Machine-learning estimates, not calculations

[ML-estimated HSE06] monoclinic HfO2, Ag on Hf's site next to interstitial Hf: binding energy of the +2 complex = 3.05 eV